| formula | space group | theory | predicted band gap [eV] |
|---|---|---|---|
| TiSi2N4 | P-3m1 | ML-r2SCAN | 0.95 |
| MnPN3 | Amm2 | ML-r2SCAN | 0.36 |
| Sc4Ni2SbSi | P312 | ML-r2SCAN | 0.00 |
| BiMg2AlO6 | Pc | ML-r2SCAN | 1.98 |